Rough figures, taken from calculations and perturbed at random.

Question: For diffusion of the S_{O}-V_{O} complex in θ-aluminium oxide (C2/m, 2+ charge state), what is the migration barrier (along [0 1 0]) in approximate r²SCAN? Answer: about 2.68 eV.
[approximate HSE] The top of the highest hop in which the guest moves for Zn migration by the vacancy mechanism in In2O3 (Ia-3, bixbyite, on In's site, paired with a vacancy of In, charge -4) (remark: The guest and the vacancy have formal charges of one sign, so they may repel, and be kept together only by the definition) is about 1.38 eV.
For Al substituting for Si in plane 4 (site 1, 4 Si neighbors) at the a-Ti0.50Si0.50/Si interface, sample 14, the shift of the electron barrier at the approximate r²SCAN (VASP, relaxed) level of theory is about 0.63 eV.
When interstitial H in HfZrO4 (Pc, an ordered alloy) is treated with approximate r²SCAN, the transition level above valence band (+1/-1) is about 3.61 eV.
For a silicon divacancy in zincblende SiGe (an ordered alloy) (remark: v_Si–v_Si(+1) can rearrange into a lower defect; v_Si–v_Si(0) can rearrange into a lower defect; v_Si–v_Si can rearrange into a lower defect), the transition level above valence band (+1/0) expected from approximate HSE is about -0.11 eV.
The approximate r²SCAN functional places the lowest energy found relative to the nearest pair (charge 0, 3.11 Å apart) for C on N's site next to P on Si's site in β-Si3N4 (P63/m) at 1.21 eV.
The approximate r²SCAN+rVV10 prediction for the work of separation of ferroelectric orthorhombic HfO2(110) on an orthorhombic perovskite BaTiO3(010) substrate is about 1.87 J/m².
System: As replacing N at the interface between Al0.25Ga0.75N and the GaN(0001) substrate (2.85×10¹⁴ per cm²); functional: approximate HSE; segregation energy (from the interior of Al0.25Ga0.75N): about -0.39 eV.
Checked the approximate r²SCAN transition level above valence band (+1/0) for a complex of aluminum at the zinc position and silver at the zinc position in cubic zinc(II) sulfide and got 0.90 eV.
Here the unrelaxed work of separation for crystalline AgNi on amorphous HfO2 with 4.5 O/nm² between them (remark: a learned potential made the glass) is given by approximate r²SCAN as about 2.24 J/m².
In the approximate HSE description of a complex of an interstitial lithium atom and a vacancy in diamond-cubic germanium (Fd-3m) (remark: the atom fills the vacancy), the transition level below conduction band (-1/-2) is 0.40 eV.
For ZrS3/HfNBr bilayer, the electron barrier from the lower sheet into the upper expected from approximate r²SCAN+rVV10 with HSE06 band edges is about -0.6 eV.
Question: For a complex of nitrogen at the oxygen position and magnesium at the silicon position in alpha-quartz silicon dioxide (remark: Mg_Si–N_O can rearrange into a lower defect), what is the transition level above valence band (-1/-2) in approximate HSE? Answer: about 4.3 eV.
The metastable transition level below conduction band (+3/+2) for a complex of phosphorus at the nitrogen position and carbon at the gallium position in wurtzite gallium(III) nitride (remark: C_Ga–P_N can rearrange into a lower defect), according to approximate HSE, is 2.7 eV.
